Source of all values: a machine-learned model estimating the named method's output, not calculations or measurements. Some random noise has been added.

Entry for a vacancy of O next to interstitial Au in Cu2O (Pn-3m): ML-estimated HSE06 binding energy for neutral defects (isolated defects minus complex) = 2.2 eV.
For reference, the ML-estimated HSE06 binding energy (positive if they attract) (between neutral defects) for a selenium–copper defect pair (Se_O–Cuᵢ) in wurtzite BeO (#186) is about 0.1 eV.
Result for a Mn–Ba defect pair (Mnᵢ–Ba_{Hf}) in ordered Hf₀.₅Zr₀.₅O₂ (Pc, an ordered alloy), ML-estimated HSE06 level, Eb (neutral defects, energy cost of separating the pair): about 5.4 eV.
With the ML-estimated HSE06 functional, the Eb (neutral defects, positive means attraction) for a vacancy of Hf next to Pt on Zr's site in HfZrO4 (Pc, an ordered alloy) works out to about 0.0 eV.
Going by ML-estimated HSE06, the pair binding energy for the first-neighbour pair formed by an added N atom on top of the layer and a single Ti adatom in 1L molybdenum diselenide (remark: all defects neutral) should be 2.70 eV.
With the ML-estimated HSE06 functional, the binding energy (positive if they attract) (between neutral defects) for Bi on Sr's site next to Ca on Sr's site in tetragonal SrTiO3 (I4/mcm) works out to 0.65 eV.
According to ML-estimated HSE06, the binding energy of the complex (isolated defects minus complex) for neutral defects for the S-Ba pair (SSe–BaW) in 2H-WSe2 (P63/mmc) equals 0.56 eV.
Note that the ML-estimated HSE06 binding energy (positive if they attract) (between neutral defects) for Te on O's site next to interstitial F in wurtzite ZnO (P63mc) is -0.37 eV.
